amorphous Ni–B–P (41 at.% Ni, 37 at.% B and 22 at.% P) by ML-r2SCAN (remark: a learned potential made the glass) -> gravimetric density 5.69 g/cm3
Fr4Y4MnFe3Se12 [P-6], (21-31) surface by ML-RPBE -> C adsorption energy (RPBE) 3.90 eV
P21/m ZrS3(001) on F-43m GaSb(100) by ML-r2SCAN+rVV10 with HSE06 band edges -> valence-band offset (ZrS3 minus GaSb) -1.77 eV
Mg3Ga7 [Im-3m] by ML-r2SCAN -> shear modulus G 11.1 GPa
Zn2Ga2Fe4Se9S [Cmc21] by ML-r2SCAN (remark: without LO-TO splitting) -> top zone-centre optical mode 310 cm-1
(1 0 1)-oriented Sn3Te4P3Se2 surface [Cc] by ML-r2SCAN -> surface energy 0.16 J/m2
ZnBe3Se4 [P-43m], Be_i defect, growth conditions most conducive to defect formation by ML-r2SCAN with HSE06 band edges (remark: further charges may be stable) -> formation energy with the Fermi level at midgap 3.04 eV
C16H20MnN6O8 [P1] by ML-r2SCAN -> total (electronic + ionic) dielectric constant 4.44